Within an ML model of a dielectric-dependent hybrid + spin-orbit coupling, a KTaxSb1−xO3 (x = 0.25)/BaxSr1−xTiO3 (x = 0.5) heterostructure grown on LaAl0.25Sc0.75O3(001) (remark: this method failed a lab check) is found to have a valence band offset of the first layer with respect to the second layer of -0.8 eV.
Within ML-r2SCAN with HSE06 band edges, PtTe2 on 6H-SiC(000-1) (remark: this method failed a lab check) is found to have a barrier height Φ_Bn of 1.4 eV.
Pd2Ru5Au in I4/mmm was studied in ML-r²SCAN, where its plasma frequency equals 5.8 eV.
Al2Sc4La3 in C2/m was studied in ML-r²SCAN, where its estimated E_gap equals 0.0 eV.